Calculated results with some random noise added

Compound & Space group & Case & Method & Remark & Result \\
\hline
zircon-type ZrSiO4 & - & Al_Si-V_O pair & approximate HSE06 & - & energy gain upon Al_Si(0) + v_O(+2) → Al_Si–v_O(+2) 1.03 eV \\
wurtzite AlN & - & nearest-neighbour configuration of H at an interstitial site and Li occupying one Al site & approximate HSE06 & - & binding energy, neutral complex from neutral partners 4.19 eV \\
α-Al2O3 & R-3c & single Ca atom replacing Al with the O vacancy as its nearest neighbour & approximate HSE06 & - & reaction energy gain for Ca_Al(-1) + v_O(0) → Ca_Al–v_O(-1) 0.81 eV \\
In0.5Ga0.5As, with In and Ga in alternate (001) planes (the real alloy is mostly random) & - & complex of Si replacing an In atom and a vacancy on the As site & approximate HSE06 & the host may rearrange around Si_In–v_As(0) & energy gain upon Si_In(+1) + v_As(+1) + 2 e⁻ → Si_In–v_As(0) -0.56 eV \\
2H-WS2 & P63/mmc & vacancy on the W sublattice adjacent to the H_i defect & approximate HSE06 & v_W(-3) may not be converged & binding energy at E_F = the conduction band's bottom 1.88 eV \\
β-Ga2O3 & - & Fe on the Ga site next to substitutional Zr on the Ga sublattice & approximate HSE06 & - & binding energy (positive if they attract) (between neutral defects) 0.4 eV \\
β-Si3N4 & - & P on Si's site next to interstitial O & approximate HSE06 & the host may rearrange around O_i(-2) & pair binding energy (P_Si(+1) + O_i(-2) → P_Si–O_i(-1)) 1.79 eV \\
α-quartz SiO2 & - & Ge at a Si site paired with a K interstitial & approximate HSE06 & the host may rearrange around Ge_Si–K_i(-1); the host may rearrange around K_i(-1) & pair binding energy for a Fermi level at the conduction band's bottom 2.11 eV \\
wurtzite ZnO & P63mc & extra, interstitial H atom beside a Zn vacancy & approximate HSE06 & - & complex binding energy with E_F at the conduction band's bottom 2.7 eV \\
InGaZnO4 & P2/m & one Al atom in place of a host Ga atom in the first coordination shell of the Zn monovacancy, an ordered alloy & approximate HSE06 & Al_Ga–v_Zn can rearrange into a lower defect & binding energy with the Fermi level at mid-gap -0.19 eV \\
cubic AlAs & - & Te_As-V_Al complex & approximate HSE06 & v_Al can rearrange into a lower defect & binding energy associated with Te_As(+1) + v_Al(-2) → Te_As–v_Al(-1) 1.79 eV \\
wurtzite GaN & P63mc & B on Ga's site next to interstitial Li & approximate HSE06 & - & charge-neutral pair binding energy 0.12 eV \\
zinc-blende ZnSe & F-43m & substitutional In on the Zn sublattice next to a vacancy on the Se site & approximate HSE06 & - & binding energy (attraction positive) for In_Zn(+1) + v_Se(0) → In_Zn–v_Se(+1) 1 eV \\
periclase (MgO) & - & first-neighbour pair formed by the Mg vacancy and one H atom in an interstitial position & approximate HSE06 & - & energy gain upon v_Mg(-2) + H_i(-1) → v_Mg–H_i(-3) -0.76 eV \\
zircon-type HfSiO4 & - & vacant O site with a vacant Hf site as its nearest neighbour & approximate HSE06 & - & binding energy with pair and constituents neutral 6.1 eV \\
m-HfO2 & - & scandium at a hafnium site beside lutetium at a hafnium site & approximate HSE06 & - & binding energy of the 0 complex 0.67 eV \\
fluorite CaF2 & - & 1NN complex of the Y_Ca substitutional defect with the F interstitial & approximate HSE06 & - & binding energy (Fermi level at mid-gap) 0.56 eV \\
4H-SiC & - & C on Si's site next to Sc on Si's site & approximate HSE06 & - & binding energy (positive if they attract) (C_Si(0) + Sc_Si(0) + h⁺ → C_Si–Sc_Si(+1)) 1.01 eV \\
HfZrO4 & Pc & F on O's site next to Ti on Hf's site, an ordered alloy & approximate HSE06 & - & energy lowering upon pairing, F_O(+1) + Ti_Hf(0) → F_O–Ti_Hf(+1) 0.32 eV \\
sinoite (Si2N2O) & - & complex of substitutional F on the O site and the N monovacancy at nearest-neighbour separation & approximate HSE06 & F_O–v_N can rearrange into a lower defect; v_N(0) can rearrange into a lower defect; v_N can rearrange into a lower defect & complex binding energy for total charge -1 1.13 eV \\
quartz-type GeO2 & - & nearest-neighbour pair of Hf on the Ge sublattice and the Al-on-Ge substitution & approximate HSE06 & - & pair binding energy (Al_Ge(0) + Hf_Ge(0) → Al_Ge–Hf_Ge(0)) 0.05 eV \\
bulk hexagonal BN & - & nearest-neighbor pair of C in place of one N atom and C in place of one N atom & approximate HSE06 & - & binding energy (positive if they attract) (between neutral defects) -0.43 eV \\
c-Si & - & complex of the Pt-on-Si substitution and one Se atom in place of a host Si atom at nearest-neighbour separation & approximate HSE06 & - & binding energy of the complex formed via Pt_Si(0) + Se_Si(+2) → Pt_Si–Se_Si(+2) 0.87 eV \\
zinc-blende GaAs & - & nearest-neighbor pair of a gallium vacancy and arsenic at a gallium site & approximate HSE06 & As_Ga–v_Ga(+1) can rearrange into a lower defect; As_Ga–v_Ga can rearrange into a lower defect; v_Ga can rearrange into a lower defect & binding energy of the complex formed via As_Ga(+2) + v_Ga(-1) → As_Ga–v_Ga(+1) 0.79 eV \\
rutile SnO2 & - & one Ga atom in place of a host Sn atom directly beside a single Al atom replacing Sn & approximate HSE06 & - & complex binding energy, Al_Sn(0) + Ga_Sn(-1) → Al_Sn–Ga_Sn(-1) 0.15 eV \\
monoclinic ZrO2 & P21/c & Nb-on-Zr substitution and the F_i defect on neighbouring sites & approximate HSE06 & Nb_Zr–F_i can rearrange into a lower defect; F_i can rearrange into a lower defect & charge-conserving binding energy for Nb_Zr(0) + F_i(-1) → Nb_Zr–F_i(-1) 0.23 eV \\
zinc-blende GaSb & - & single Te atom replacing Sb directly beside a vacant Sb site & approximate HSE06 & Te_Sb–v_Sb(0) can rearrange into a lower defect; the host may rearrange around Te_Sb–v_Sb(0); Te_Sb–v_Sb can rearrange into a lower defect; v_Sb can rearrange into a lower defect & neutral complex dissociation energy 1.07 eV \\
zinc-blende ZnS & F-43m & nearest-neighbor pair of a H_i interstitial and substitutional Na on the Zn sublattice & approximate HSE06 & - & binding energy (Fermi level at mid-gap) 0.99 eV \\
bixbyite In2O3 & Ia-3 & Mo_In substitutional defect in the first coordination shell of C substituting for O & approximate HSE06 & the host may rearrange around C_O–Mo_In(+8); C_O–Mo_In(+8) may not be converged; C_O(+5) may not be converged; a level of C_O–Mo_In may be missing & energy released by the reaction C_O(+5) + Mo_In(+3) → C_O–Mo_In(+8) -4.74 eV \\
rhombohedral LaAlO3 & - & Mg_Al substitution next to a V_O vacancy & approximate HSE06 & - & energy lowering upon pairing, Mg_Al(-1) + v_O(+1) → Mg_Al–v_O(0) 0.36 eV \\
bixbyite Sc2O3 & - & Si_Sc-Zr_Sc complex & approximate HSE06 & - & fixed-charge binding energy for Si_Sc(-1) + Zr_Sc(+1) → Si_Sc–Zr_Sc(0) 0.12 eV \\
cubic Y2O3 & Ia-3 & Hf on the Y sublattice and substitutional Hf on the Y site side by side & approximate HSE06 & - & complex binding energy, Hf_Y(0) + Hf_Y(0) → Hf_Y–Hf_Y(0) 0.31 eV \\